Machine-learning estimates, not calculations

formula; method; remark; work of separation [J/m²]
Co₂MnSi (110)/NaInSe₂ (10-14) junction; ML-r2SCAN+rVV10; this method failed a lab check: work of separation; 1.21
hafnium (0001) in contact with tugarinovite-type molybdenum dioxide (100); ML-r2SCAN+rVV10; this method has passed no lab check, and failed one on pairs that react; 3.8
Fm-3m VN(100) on Pm-3m RuAl(100); ML-r2SCAN+rVV10; -; 5.37
P4/nmm ZrSiS(001) on Pm-3n Nb3Sn(100); ML-r2SCAN+rVV10; -; 1.65
tungsten carbide (11-20)/SrMg (111) junction; ML-r2SCAN+rVV10; -; 2.65
zirconium monogermanide (001)/hexagonal molybdenum ditelluride (0001) junction; ML-r2SCAN+rVV10; this method failed a lab check: work of separation; 0.65
Zr₂Ni (110)/scandium oxysulfide (0001) junction; ML-r2SCAN+rVV10; this method failed a lab check: work of separation; 1.81
hafnium dodecaboride (100)/cadmium diphosphide (100) junction; ML-r2SCAN+rVV10; this method failed a lab check: work of separation; 1.78
TaNi₂ (110)/RbErS₂ (10-14) junction; ML-r2SCAN+rVV10; this method failed a lab check: work of separation; 1.51
P-6m2 ZrTe(10-11) on Pm-3m CsPbBr3(110); ML-r2SCAN+rVV10; this method failed a lab check: work of separation; 1.28
R-3m Y2C(0001) on C2/m ZnV2O6(001); ML-r2SCAN+rVV10; this method failed a lab check: work of separation; 3.07
cadmium telluride (100)/hexagonal cadmium sulfide (10-10) junction; ML-r2SCAN+rVV10; -; 0.46
hafnium nitride (100)/lithium arsenide (0001) junction; ML-r2SCAN+rVV10; this method failed a lab check: work of separation; 0.92
Ni₂In₃ (01-11)/aluminum antimonide (110) junction; ML-r2SCAN+rVV10; this method failed a lab check: work of separation; 1.31
platinum (110)/tantalum hemicarbide (0001) junction; ML-r2SCAN+rVV10; -; 6.24
potassium auride oxide (110)/potassium triselenide (100) junction; ML-r2SCAN+rVV10; -; 0.61
indium (101) in contact with sinoite-type disilicon dinitride oxide (110); ML-r2SCAN+rVV10; this method failed its lab check; 1.11
cobalt aluminide (110)/BaMg₂Bi₂ (10-11) junction; ML-r2SCAN+rVV10; this method failed a lab check: work of separation; 1.24
PdCoO₂ (01-15)/CuAu (001) junction; ML-r2SCAN+rVV10; -; 3.02
P21/m Pt6Si5(001) on P-3m1 HfTe2(0001); ML-r2SCAN+rVV10; -; 0.83
Fm-3m Pt(100) on Fm-3m ScSe(100); ML-r2SCAN+rVV10; -; 3.68
iridium (111)/YNiSb (110) junction; ML-r2SCAN+rVV10; this method failed a lab check: work of separation; 3.35
hexagonal cadmium selenide (0001)A/KSmS₂ (0001) junction; ML-r2SCAN+rVV10; -; 0.29
silicon carbide (110) [F-43m]/silver hexafluorotantalate (001) junction; ML-r2SCAN+rVV10; -; 1.36
nickel monoboride (010)/diniobium carbide (201) junction; ML-r2SCAN+rVV10; -; 4.08
copper diselenide (001)/indium monosulfide (101) junction; ML-r2SCAN+rVV10; this method failed a lab check: work of separation; 0.46
niobium (110) in contact with anti-anatase-type dimolybdenum nitride (100); ML-r2SCAN+rVV10; this method has passed no lab check, and failed one on pairs that react; 4.1
dihafnium silicide (101)/Gd₂BiO₂ (103) junction; ML-r2SCAN+rVV10; -; 2.33
Co₂AlSi₂ (0001)/Pd₃Te₂ (110) junction; ML-r2SCAN+rVV10; -; 2.62
zirconium disilicide (010)/cubic cesium lead bromide (100) junction; ML-r2SCAN+rVV10; this method failed a lab check: work of separation; 1.37
samarium (0001)/beryllium oxide (11-20) junction; ML-r2SCAN+rVV10; this method failed a lab check: work of separation; 1.06
tungsten diphosphide (021)/CaPtO₃ (010) junction; ML-r2SCAN+rVV10; this method failed a lab check: work of separation; 2.77